Surrogate-model predictions for possibly hypothetical materials.

[ML-DFT-r2SCAN] Li₃CrO₄F (space group P4̄3m, No. 215): optical dielectric constant = 2.6
[ML-DFT-r2SCAN] KMoO3(OH) (space group P212121): optical dielectric constant calculated with r2SCAN = 2.7
[ML-DFT-HSE06] RbCdCl₃ (space group R3̄m, No. 166): optical dielectric constant = 2.8
[ML-r2SCANh] Li2Te (space group Fm-3m): optical dielectric constant = 4.5
[ML-r2SCANh] Ti₂TcO₆ (space group P2/m, No. 10): optical dielectric constant = 6.9
[ML-DFT-r2SCAN] SrLu₂F₈ (space group C2/m, No. 12): optical dielectric constant = 2.4
[ML-DFT-HSE06] 6H-Ba₄Ta₂O₉ (space group P6₃/m, No. 176): optical dielectric constant = 3.5
[ML-DFT-HSE06] Cr3InO6 (space group Pnma): optical dielectric constant = 5.0
[ML-HSE06, on the structure from r2SCAN+U] BaAg₂O₂ (space group R3̄c, No. 167): optical dielectric constant = 4.7
[ML-DFT-r2SCAN] Rb₂GeTe₅ (space group I4/mcm, No. 140): optical dielectric constant = 11
[ML-r2SCAN+U and HSE06] ZrTi3W2O12 (space group P42/mnm): optical dielectric constant = 6.7
[ML-r2SCAN+U and HSE06] SrFeSi₂O₆ (space group I4/m, No. 87): optical dielectric constant = 2.9
[ML-DFT-r2SCAN] Ca₂MoSeO₈ (space group P2, No. 3): optical dielectric constant calculated with r2SCAN = 3.7
[ML-DFT-r2SCAN] Ti₃GeP₈O₂₈ (space group Pmn2₁, No. 31): optical dielectric constant = 3.0
[ML-DFT-HSE06] GeW₂S₆ (space group Pm, No. 6): optical dielectric constant = 9
[ML-DFT-HSE06] Rb₂PtF₆ (space group P3̄m1, No. 164): optical dielectric constant = 2.3